{"formula": "GaSi2As", "sg": "Pmn21", "case": "tin dopant on a gallium site", "xc": "ML-hybrid DFT (HSE06)", "remark": "further charges may be stable", "(0/1+) CTL above the VBM [eV]": 1.2}
{"formula": "In4Cu3Te5As4", "sg": "I4/mmm", "xc": "ML-r²SCAN+rVV10", "modulus of rigidity [GPa]": 21}
{"formula": "Al0.6875Ga0.3125Sb/In0.1875Al0.5625Ga0.25As0.4375Sb0.5625 on InP(001)", "xc": "ML-HSE06 + SOC", "remark": "this method failed a lab check", "CBO (In0.1875Al0.5625Ga0.25As0.4375Sb0.5625 − Al0.6875Ga0.3125Sb) [eV]": 0.1}
{"formula": "W", "sg": "Im-3m", "case": "dilute Sn solute", "xc": "ML-DFT (r2SCAN)", "solution enthalpy referenced to the pure solute element [eV]": 1.8}
{"formula": "CsNbBr6 (cesium hexabromoniobate(V))", "sg": "C2/c", "xc": "ML-r²SCAN+rVV10", "valence-band hole effective mass [m_e]": 3}
{"formula": "amorphous Hf-Y-Ta-O (cation ratio Hf:Y:Ta = 52:36:12)", "xc": "ML-DFT (r2SCAN)", "remark": "a learned potential made the glass", "ε(0)": 20}
{"formula": "Na4MgIn(PS4)3", "sg": "R3c", "xc": "ML-hybrid DFT (HSE06)", "remark": "without LO-TO splitting", "ω_max(Γ) [1/cm]": 601}
{"formula": "NiGeO3", "sg": "R-3", "case": "(10-11) surface, from the bulk band edges", "xc": "ML-r²SCAN+U", "VBM depth below vacuum [eV]": 7.9}
{"formula": "MgBe2S3", "sg": "Cc", "case": "lithium dopant on a beryllium site", "xc": "ML-r²SCAN with HSE06 band edges", "remark": "further charges may be stable", "(1-/0) CTL above the VBM [eV]": 0.9}
{"formula": "film of OsB2 on AlP(110)", "xc": "ML-r²SCAN with HSE06 band edges", "remark": "this method failed a lab check", "n-SBH [eV]": 0.6}
{"formula": "C16H8O9Sn3", "sg": "P-1", "case": "(011) surface, from the bulk band edges", "xc": "ML-hybrid DFT (HSE06)", "VBM depth below vacuum [eV]": 6.2}
{"formula": "C(0001) (graphite structure) with an Ir(111) overlayer", "xc": "ML-r²SCAN+rVV10", "remark": "this method failed a lab check", "interfacial work of separation [J/m2]": 0.6}